These calculated values have been blurred a little, so none is exact

crystal & space group & system & theory & result \\
\hline
wurtzite GaN & P63mc & Fe occupying one Ga site as a nearest neighbour of Be substituting for Ga & approximate HSE06 & E(-1/-2) − E_VBM 2.94 eV \\
4H-silicon carbide & - & Be substituting for Si neighboring vanadium substituting for Si & approximate HSE06 & transition level above valence band (-1/-2) 1.66 eV \\
A-type La2O3 & - & Ge on the La sublattice paired with a single O interstitial at nearest-neighbour distance & approximate HSE06 & (+3/+2) level measured from the valence band maximum 0.68 eV \\
α-Al2O3 & - & Y occupying one Al site with the O monovacancy as its nearest neighbour & approximate HSE06 & transition level above valence band (-1/-2) 7.62 eV \\